Estimates, from a fitted model

# ML-estimated band gap energy [electron volts]; ML-estimated thermal conductivity [W/m·K]; ML-estimated atomic volume [Å³]; ML-estimated Youngs modulus [GPa]; ML-estimated static dielectric constant
SrPr$_{2}$PtO$_{5}$: 2.77 2.02 14.61 150 24.3
La$_{3}$ONSe$_{1.8}$S$_{0.2}$: 2.35 2.01 23.3 90 18.8
S$_{0.3}$Cr$_{0.7}$O$_{3}$: 1.96 3.41 14.30 25.7 5.9
Ag2CdSn0.27Ge0.73S4: 2.13 0.60 23.0 46.2 9.1
CsGd(SeO$_{3}$)$_{2}$: 4.86 1.34 18.09 42.8 8.9
SeF$_{4}$: 5.94 1.28 15.68 17.9 7.0
Li$_{0.2}$Zn$_{0.8}$Ge$_{1.22}$Ga$_{0.78}$N$_{3}$: 3.18 13.4 11.58 237 9.9
Ba$_{2}$P$_{2}$Se$_{5}$: 2.02 0.90 29.0 37.2 12.8
V$_{0.9}$BiP$_{0.1}$O$_{4}$: 2.53 1.72 13.54 91 38.4
Ca$_{2}$ZrO$_{4}$: 5.75 4.23 13.25 182 19.3
Li$_{4}$Mg(SiSe$_{3}$)$_{2}$: 3.10 1.07 20.8 53 10.8
CsPb0.57Sn0.43I3: 1.35 0.283 46.5 18.9 26.4
ZnTe$_{0.05}$O$_{0.95}$ [P6$_{3}$mc, no. 186]: 2.83 13.3 12.57 111 8.8
Li$_{2}$Yb$_{2}$GeSe$_{6}$: 1.71 1.33 23.4 51 12.9
TmNbO$_{4}$: 4.89 2.90 12.03 173 18.2
Rb$_{1.6}$Gd$_{2}$Ti$_{3}$In$_{0.4}$S$_{10}$ [I4/mmm, no. 139]: 1.21 0.71 23.6 54 31.2
Ag2Sr0.85Ba0.15SnS4: 1.64 0.56 23.9 42.2 12.8
AsMoO$_{5}$: 2.64 3.56 13.61 75 10.7
ErSc$_{0.6}$In$_{2.4}$S$_{6}$: 1.50 1.08 21.8 74 20.9
Pb$_{0.72}$Ag$_{0.28}$Se [Fm$\bar{3}$m, no. 225]: 0.26 0.55 26.6 50 87
Li$_{2}$CdBr$_{4}$: 4.61 0.90 25.6 26.2 8.4
EuHg$_{3}$Se$_{3}$ [P6$_{3}$/mmc, no. 194]: 1.06 0.57 27.6 42.0 21.0
In0.8Sn0.2Te: 0.41 0.57 31.1 41.2 41.1
Ga$_{5}$C$_{3}$N: 1.57 7.6 12.42 219 18.6
CsBi$_{0.7}$La$_{0.3}$S$_{2}$: 1.57 0.428 32.5 40.2 29.5
Ca2InSbO6: 4.03 3.83 12.45 195 15.0
AgSb$_{0.1}$In$_{0.9}$S$_{2}$: 2.02 0.78 23.8 42.3 11.0
Na2Ba3S4: 3.51 1.26 28.7 53 12.0
Ba2NiRuO6: 0.79 1.81 13.33 134 18.1
Ca$_{6}$HfCd$_{6}$S$_{4}$O$_{10}$: 3.11 1.78 16.05 107 17.7
KNdTiO4: 3.94 2.03 13.97 149 29.4
Ba$_{2}$YTlTe$_{5}$: 1.05 0.56 36.2 40.4 17.8